Machine-learning estimates, not calculations

We ran surrogate DFT-HSE06 on the Al_{Hf}–Cd_{Hf} complex in monoclinic HfO2 and found that its binding energy (positive if they attract) (Fermi level at mid-gap) is -0.1 eV.
We ran ML-DFT-HSE06 on Al on Cd's site next to W on Cd's site in zinc-blende CdTe (F-43m) (remark: shallow levels aren't counted) and found that its transition level above valence band (+2/+1) is 0.75 eV.
We ran ML-estimated DFT-HSE06 on Fe on Hf's site next to Y on Zr's site in HfZrO4 (Pc) (an ordered alloy) and found that its binding energy (positive if they attract) (Fermi level at the host's own trapped hole's level) is 0.35 eV.
We ran ML-DFT-HSE06 on the P_{Al}–V_{O} complex in α-Al2O3 and found that its binding energy (positive if they attract) (Fermi level at mid-gap) is 1.31 eV.
We ran ML-DFT-r2SCAN on Mn hopping between interstitial positions in bixbyite In2O3 (Ia-3) (q=+1) and found that its migration barrier is 0.75 eV.
We ran ML-estimated DFT-r2SCAN on O-vacancy-assisted migration of O-site S in α-quartz SiO2 (P3221) (q=-2) and found that its migration barrier is 4.94 eV.
We ran ML-estimated DFT-HSE06 on W hopping between interstitial positions in β-Ga2O3 (C2/m) (q=+3) and found that its migration barrier is 1.5 eV.
We ran ML-predicted DFT-HSE06 on the Sn_{Ga}–F_{i} complex in cubic GaAs and found that its binding energy (positive if they attract) (Sn_Ga(+1) + F_i(-1) → Sn_Ga–F_i(0)) is 0.4 eV.